Approximate values from a learned model for possibly hypothetical materials (not calculations):

crystal; symmetry; case; theory; remark; result
Li₂Cd₉SiTe₁₀S₂; No. 121; -; ML-r²SCAN+rVV10; without LO-TO splitting; maximum zone-center phonon frequency (no LO-TO splitting) 470 1/cm
RhPd₆Cu; No. 123; -; ML-DFT-r2SCAN; -; shear modulus 62 GPa
chalcopyrite MgSiSb₂; -; point defect Sb_Si; ML-DD-RSH-CAM; further charges may be stable; charge-state transition level (0/+) referenced to the VBM 1.09 eV
YZr₂NbSnC₃ (10-10); No. 186; -; ML-DFT-r2SCAN; -; γ_surf 1.72 J/m²
BaBe₂Se₃ (010); No. 9; -; ML-DFT-r2SCAN; -; valence band maximum below the vacuum level 5.20 eV
Si15H13ClN2S; P-1; -; ML-r²SCAN+rVV10; -; heat of formation -0.14 eV per atom
CdHgBi12Se20; Aea2; at 300 K; ML-r²SCAN+rVV10; -; lattice contribution to thermal conductivity in the isotopically pure limit 0.58 W/m-K
P₂Te₂Ge homobilayer; -; -; ML-r²SCAN+rVV10; this method failed a lab check; work of separation W_sep 0.335 J/m²
Nb₂Co₂GaBi; No. 122; -; ML-DFT-r2SCAN; without LO-TO splitting; maximum zone-center phonon frequency (no LO-TO splitting) 289 1/cm
MoIr/3C-SiC(110) metal-semiconductor junction; -; -; ML-r²SCAN with HSE06 band edges; this method failed a lab check; n-type barrier height 0.69 eV
Pd₃Zn₃Al; No. 166; -; ML-DFT-PBEsol; -; bulk modulus B0 144 GPa
CdSe/Hg₀.₄₃₇₅Zn₀.₁₂₅Mg₀.₄₃₇₅Se interface grown on Cd₀.₃₁₂₅Mg₀.₆₈₇₅Se₀.₅Te₀.₅(001); -; -; ML-HSE06+SOC; this method failed a lab check; conduction-band edge of Hg₀.₄₃₇₅Zn₀.₁₂₅Mg₀.₄₃₇₅Se above that of CdSe -0.03 eV
P21/c MoO2(010) on P-62m SrAs(10-10); -; -; ML-r²SCAN+rVV10 with HSE06 band edges; this method failed a lab check; n-type barrier height 0.16 eV
ZrVSi/3C-SiC(100) metal-semiconductor junction; -; -; ML-r²SCAN with HSE06 band edges; this method failed a lab check; n-type barrier height 0.39 eV
film of a-Tb₀.₅Ti₀.₅O₁.₅N₀.₁₇ on single-layer MoS₂; -; -; ML-r²SCAN with hybrid band edges; "a learned potential made the glass; this method failed a lab check; 4f levels left out"; conduction band offset (Tb₀.₅Ti₀.₅O₁.₅N₀.₁₇ relative to MoS₂) 2.06 eV
non-crystalline Si₃₉.₀₅Zr₀.₈O₂₁.₀₅N₃₉.₁; -; -; ML-DFT-r2SCAN; a learned potential made the glass; dielectric constant κ (static) 7.24
orthorhombic Y₃TaO₇(100) on top of cubic GeTe(110); -; -; ML-r²SCAN+rVV10; this method failed a lab check; W_sep 0.91 J/m²
Ge₀.₉₀₆₂₅Si₀.₀₉₃₇₅/Si interface grown on Si₀.₅Ge₀.₅(001); -; -; ML-HSE06+SOC; this method failed a lab check; conduction-band edge of Si above that of Si₀.₀₉₃₇₅Ge₀.₉₀₆₂₅ -0.65 eV
C21H21ClSn; R3; -; ML-r²SCAN+rVV10; -; heat of formation -0.04 eV per atom
PdSi2Bi4; C2/m; (20-1) surface; ML-BEEF-vdW, on RPBE's structures; -; N adsorption energy (BEEF-vdW) 0.59 eV
AuGaSiO₅; No. 39; -; ML-DFT-HSE06; -; electronic contribution to the dielectric constant 3.18
K3Na3YTm2F15; P-1; at 300 K; ML-DFT-r2SCAN; -; lattice contribution to thermal conductivity in the isotopically pure limit 1.22 W/m-K
film of a-Hf₀.₉Mg₀.₁O₁.₉ on GaN; -; -; ML-r²SCAN with hybrid band edges; "a learned potential made the glass; this method failed a lab check"; conduction band offset (Hf₀.₉Mg₀.₁O₁.₉ relative to GaN) 1.90 eV
AlAs0.625Sb0.375/In0.125Al0.6875Ga0.1875As0.625Sb0.375 on InP(110); -; -; ML-HSE06+SOC; this method failed a lab check; valence-band edge of AlAs₀.₆₂₅Sb₀.₃₇₅ above that of In₀.₁₂₅Al₀.₆₈₇₅Ga₀.₁₈₇₅As₀.₆₂₅Sb₀.₃₇₅ -0.14 eV
ordered Ba₀.₇₅Sr₀.₂₅Zn (114); No. 123; -; ML-DFT-r2SCAN; -; workfunction 2.62 eV
V3Si on CdS(000-1); -; -; ML-DFT-r2SCAN; -; interfacial energy 0.18 J/m²
KTaO3/BiSc0.5Lu0.5O3 on YScO3(001); -; -; an ML model of a dielectric-dependent hybrid+SOC; this method failed a lab check; conduction-band edge of BiSc₀.₅Lu₀.₅O₃ above that of KTaO₃ 0.83 eV
Tl(0001)/Nb-terminated Nb₂AlC(0001) (211 MAX type) interface; -; -; ML-r²SCAN+rVV10; this method failed a lab check; W_sep 2.43 J/m²
YScO₄; No. 15; (Sc_Y + Y_Sc) defect complex, charge: 0; ML-DFT-r2SCAN; -; formation energy of a pair of neighbouring anti-site defects 0.69 eV
LiTlS₂; No. 122; point defect V_Li; ML-DD-RSH-CAM; further charges may be stable; charge-state transition level (0/+) referenced to the VBM 0.87 eV
TiAl₁₂ (321); No. 204; -; ML-DFT-r2SCAN; -; γ_surf 1.11 J/m²
Li₂Ti₅W₃O₂₀; No. 30; -; ML-r²SCANh; -; electronic contribution to the dielectric constant 4.94